Crystal; Symmetry; System; Theory; Result
KNa3La4Ge4; Cm; at a temperature of 300 K; ML-r2SCAN; median free path (heat carriers) 26 nm
Lu4Mg3O9; P2_1/c; -; ML-r2SCAN; volume 12 Å³ per atom
PdInZrS3; P-1; -; ML-r2SCAN; cohesive energy 4.6 eV/atom
Pnma BaCu2Se2(001) on Cmce BaSiN2(010); -; -; ML-r2SCAN+rVV10; interface dipole 3.1 eV
Fe6InGe; P4/mmm; -; ML-r2SCAN; volume 13 Å³ per atom
Mn5CuSi3; P6_3/mcm; -; ML-r2SCAN; absorption of a small sphere in water (400 to 700 nm) 15 μm²/μm³
Sn5O4; I4/m; neutral Sn vacancy (V_Sn), tin chemical potential at its upper limit; ML-r2SCAN; change of net moment 0.0 μB
Ni3Np2O8(SeO3); P-1; (001) facet, from the bulk band edges; ML-HSE06; electron affinity 4.4 eV
Li2VNbO6; R3; -; ML-r2SCAN; highest polar longitudinal frequency 901 cm-1
NaReSiO6; P21; -; ML-r2SCAN; widest phonon gap 185 cm-1
LaFe5; Cmmm; -; ML-r2SCAN; interband ε2 (1 eV) 37
Ta5Bi3N; P6_3/mcm; -; ML-r2SCAN; Debye temperature 211 K